Neural-network predictions for real and hypothetical materials

compound; space group; case; theory; remark; result
CdNi3(CO3)4; R32; Cd and Ni on each other's sites, charge: 0; ML-DFT-r2SCAN; -; formation energy of a pair of neighbouring anti-site defects 0.42 eV
MgAs2; I4_122, no. 98; Se-on-As substitution; ML-r2SCAN with HSE06 band edges; further charges may be stable; charge-state transition level (+/0) referenced to the VBM 1.33 eV
hexagonal cadmium selenide (0001)A on cubic cesium(110); -; -; ML-r2SCAN+rVV10; this method failed a lab check; W_sep 0.91 J m-2
zinc(0001) deposited on Zr-terminated orthorhombic perovskite-type strontium zirconate (010); -; -; ML-r2SCAN+rVV10; this method failed a lab check; W_sep 0.78 J m-2
GaAs0.1875P0.3125Sb0.5/Cd0.9375Mg0.0625S0.875Se0.125, pseudomorphic on InP(001); -; -; ML-HSE06 + spin-orbit coupling; this method failed a lab check; conduction-band edge of Cd0.9375Mg0.0625S0.875Se0.125 above that of GaAs0.1875P0.3125Sb0.5 -0.52 eV
Sc3Cr3Ga2; Ia-3d, no. 230; -; ML-r2SCAN, quasi-harmonic to first order; -; mean linear thermal expansion coefficient at 300 K from r2SCAN 13.3 10⁻⁶/K
melt-quenched amorphous Si23.5Ba6.8Zr5.3O64.4; -; -; ML-r2SCAN with HSE06's shift; "a learned potential made the glass; this method failed a lab check"; estimated Tauc optical gap 5.90 eV
Ag2Ga2TeSe3; C2, no. 5; Fe-on-Ga substitution; ML-r2SCAN+rVV10 with HSE06 band edges; further charges may be stable; charge-state transition level (0/-) referenced to the VBM 0.83 eV
KNaSr2Li2H8; P-1, no. 2; -; ML-DFT-r2SCAN; -; electron effective mass m* 0.77 m₀
RbAuSn; Pnma, no. 62; neutral Rb-site vacancy, Rb-rich; ML-DFT-r2SCAN; -; defect formation energy 1.48 eV
CuZnF4; C2/m; -; ML-r2SCAN+U; -; electron effective mass m* 16.5 m₀
melt-quenched amorphous SiAsTeS (atomic ratio Si:As:Te:S = 9:16:9:66); -; -; an ML model of a learned potential; -; ρ_mass 2.70 g/cc
CaSc2Ga2GeSe4S4; P-1; Se and Sc on each other's sites, charge: 0; ML-r2SCAN+rVV10; -; formation energy of a pair of neighbouring anti-site defects 4.17 eV
Hf2Ni on c-BN(110); -; -; ML-r2SCAN with HSE06 band edges; this method failed a lab check; Schottky barrier height for electrons 3.25 eV
amorphous P69Hf17B14; -; -; ML-DFT-r2SCAN; a learned potential made the glass; mass density ρm 5.63 g/cc
Mg2GdNbO6; I4/m, no. 87; -; ML-DFT-HSE06; -; high-frequency dielectric constant 3.91
Na2(O2)Cl; C2/m; interstitial O, in the growth that favours it most; ML-r2SCAN with HSE06 band edges; further charges may be stable; formation energy ΔEf with the Fermi level at the center of the bandgap 1.51 eV
tetragonal CuAu(101) on hexagonal lithium phosphide (0001), coincidence cell 2; -; -; ML-r2SCAN+rVV10; this method failed a lab check; W_sep 1.10 J m-2
K2Se; Fm-3m; interstitial H, in the growth that favours it most; ML-r2SCAN+rVV10 with HSE06 band edges; further charges may be stable; formation energy ΔEf with the Fermi level at the center of the bandgap 1.64 eV
In0.25Al0.75As0.5625P0.4375/AlAs on GaAs(001); -; -; ML-HSE06 + spin-orbit coupling; this method failed a lab check; conduction-band edge of AlAs above that of In0.25Al0.75As0.5625P0.4375 0.00 eV
BaSi(BS3)2; R-3c, no. 167; -; ML-DFT-r2SCAN; -; ε∞ (r2SCAN) 5.14
Rb2Np2ZrS6; C2/m, no. 12; -; ML-DFT-HSE06; -; estimated electronic band gap 1.10 eV
two-layer Zr2PTe2; -; -; ML-r2SCAN+rVV10; this method failed a lab check; work of separation W_sep 0.361 J m-2
HfFe2; P6_3/mmc, no. 194; Hf and Fe on each other's sites, charge: 0; ML-DFT-r2SCAN; -; formation energy of a pair of neighbouring anti-site defects 1.96 eV